{"formula": "face-centered cubic elemental barium", "case": "Bi in dilute solid solution", "xc": "ML-r²SCAN", "E_sol relative to the pure solute element [eV]": -2.10}
{"formula": "Pd", "sg": "Fm-3m", "case": "dilute Ge solute", "xc": "ML-r²SCAN", "E_sol relative to the pure solute element [eV]": -1.45}